Approximate values: calculated results with some random noise added.

Question: For Ga on Si's site next to interstitial F in 4H-SiC (P63mc), what is the pair binding energy for neutral defects (positive if bound) in approximate HSE06? Answer: 2.17 eV.
Applied to the C–S complex (C_O–S_O) in alpha-quartz silica (P3_221, no. 154), approximate HSE06 gives the pair binding energy for neutral defects (positive if bound) as about 0.46 eV.
The value we adopt for the approximate HSE06 pair binding energy for neutral defects (positive if bound) of the F–Hf complex (F_O–Hf_Y) in cubic yttrium oxide is 0.44 eV.
What does approximate HSE06 give for the pair binding energy for neutral defects (positive if bound) of Mg on Ga's site next to Si on As's site in zinc-blende GaAs (F-43m)? 0.00 eV.
Result for the S–Ti complex (S_O–Ti_Ga) in β-gallium oxide, approximate HSE06 level, pair binding energy for neutral defects (positive if bound): about -0.39 eV.
